Rough figures, taken from calculations and perturbed at random

[approximate HSE06] zircon-type hafnium silicate, hydrogen–phosphorus complex (Hᵢ–P_Si): pairing energy for neutral pair from neutral constituents (positive if bound) = 3.43 eV
[approximate HSE06] monoclinic HfO2 (P21/c), W on Hf's site next to Zr on Hf's site: transition level ε(+2/+1) measured from the VBM = 2.57 eV
[approximate HSE06] alpha-Al2O3 (R-3c), Mg on Al's site next to Mg on Al's site: pairing energy for Mg_Al⁻¹ + Mg_Al⁰ ⇌ (Mg_Al–Mg_Al)⁻¹ (positive if bound) = 0.16 eV
[approximate r²SCAN] Mo (molybdenum), migration of the oxygen interstitial: energy barrier for three-dimensional migration = 0.12 eV
[approximate HSE06] monoclinic ordered Hf₀.₅Zr₀.₅O₂ (Pc, #7), yttrium–lanthanum complex (Y_Hf–La_Zr), ordered mixed crystal: pairing energy for La_Zr⁰ + Y_Hf⁰ ⇌ (La_Zr–Y_Hf)⁰ (positive if bound) = 0.83 eV
[approximate HSE06] ZnO (zinc oxide), silicon–magnesium complex (Si_Zn–Mg_Zn): pairing energy for Fermi level at the valence band maximum (positive if bound) = 0.04 eV
[approximate HSE06] quartz (silica) (P3₂21, #154), vacancy–nitrogen complex (V_O–N_O) (remark: N_O–v_O(+1) has rearranged away from the named sites): pairing energy for N_O⁰ + V_O⁺¹ ⇌ (N_O–V_O)⁺¹ (positive if bound) = 4.37 eV
[approximate HSE06] GaN (gallium nitride), germanium–iron complex (Ge_Ga–Fe_Ga): pairing energy for Fe_Ga⁰ + Ge_Ga⁺¹ ⇌ (Fe_Ga–Ge_Ga)⁺¹ (positive if bound) = 0.02 eV
[approximate r²SCAN] monoclinic ZrO₂ (zirconia) (P2₁/c, #14), migration of the chromium interstitial, monoclinic, charge state +3, unpaired electrons: 3: barrier to migration in the [1 0 1] direction = 2.34 eV
[approximate HSE06] β-Ga2O3 (C2/m), F on O's site next to a vacancy of Ga (remark: v_Ga(+2) can rearrange into a lower defect; the host may rearrange around v_Ga(+2); v_Ga can rearrange into a lower defect): pairing energy for Fermi level at the host's own trapped hole's level (positive if bound) = -1.36 eV
[approximate r²SCAN] trigonal GeO₂ (germanium dioxide) (P3₁21, #152), migration of the sodium interstitial, α-quartz, charge state +1 (remark: 1 of the search's elastic bands or relaxations gave no result, which could hide a lower path): barrier to migration in the [0 0 1] direction = 0.12 eV
[approximate r²SCAN] WS2 (P63/mmc), vanadium migration by the interstitial mechanism, bulk 2H, charge +2, unpaired electrons: 3 (remark: r2SCAN's barrier changed by -0.15 eV from the smaller supercell to the larger, so it may not be converged in the cell's size): (0 0 1) in-plane migration barrier = 1.22 eV
[approximate HSE06] InP (indium phosphide), tin–oxygen complex (Sn_In–O_P): pairing energy for Fermi level in the middle of the gap (positive if bound) = -0.07 eV
[approximate HSE06] 3C-SiC (F-43m), P on Si's site next to a vacancy of Si (remark: P_Si–v_Si can rearrange into a lower defect; v_Si can rearrange into a lower defect): pairing energy for P_Si⁺¹ + V_Si⁻¹ + e⁻ ⇌ (P_Si–V_Si)⁻¹ (positive if bound) = 1.17 eV
[approximate HSE06] c-indium oxide, tungsten–nitrogen complex (W_In–N_O): transition level ε(+4/+2) measured from the VBM = 0.61 eV
[approximate HSE06] Ge (germanium), tin–tin complex (Sn_Ge–Sn_Ge): pairing energy for Fermi level in the middle of the gap (positive if bound) = -0.41 eV
[approximate HSE06] hexagonal La2O3 (P-3m1), vacancy of La next to a vacancy of O (remark: the host may rearrange around v_La–v_O(+1)): transition level ε(+1/−1) measured from the VBM = 1.39 eV
[approximate HSE06] diamond cubic Si (Fd-3m), Ga on Si's site next to interstitial Fe: pairing energy for Ga_Si⁻¹ + Feᵢ⁺¹ ⇌ (Ga_Si–Feᵢ)⁰ (positive if bound) = 0.59 eV
[approximate HSE06] romarchite (tin monoxide), gallium incorporated on the tin sublattice: transition level ε(+1/0) measured from the VBM = 0.07 eV
[approximate HSE06] c-boron arsenide, hydrogen–vacancy complex (Hᵢ–V_B): pairing energy for V_B⁰ + Hᵢ⁰ ⇌ (V_B–Hᵢ)⁰ (positive if bound) = 2.37 eV
[approximate HSE06] anatase titanium dioxide (I4₁/amd, #141), niobium–magnesium complex (Nb_Ti–Mg_Ti) (remark: the host may rearrange around Mg_Ti–Nb_Ti(+2); the host may rearrange around Mg_Ti–Nb_Ti(+1)): transition level ε(+2/+1) measured from the VBM = 1.05 eV
[approximate HSE06] Si2N2O (Cmc21), P on Si's site next to P on Si's site (remark: some electrons of P_Si–P_Si(-4) may be the host's own; P_Si–P_Si(-4) may not be converged; some electrons of P_Si(-3) may be the host's own): pairing energy for P_Si⁻³ + P_Si⁻¹ ⇌ (P_Si–P_Si)⁻⁴ (positive if bound) = -0.25 eV
[approximate HSE06] zinc blende Si₀.₅Ge₀.₅, vacancy–boron complex (V_Ge–B_Si), ordered mixed crystal (remark: B_Si–v_Ge(-1) can rearrange into a lower defect; B_Si–v_Ge(-2) can rearrange into a lower defect): transition level ε(−1/−2) measured from the VBM = 1.12 eV
[approximate HSE06] GaP (gallium phosphide), vacancy–tellurium complex (V_Ga–Te_P) (remark: v_Ga can rearrange into a lower defect): pairing energy for neutral pair from neutral constituents (positive if bound) = 3.53 eV
[approximate r²SCAN] GaSb (gallium antimonide), migration of the potassium interstitial, charge state +1: energy barrier for three-dimensional migration = 1.01 eV
[approximate HSE06] molybdenite (molybdenum disulfide) (P6₃/mmc, #194), fluorine–fluorine complex (F_S–F_S): pairing energy for F_S⁰ + F_S⁰ ⇌ (F_S–F_S)⁰ (positive if bound) = 0.36 eV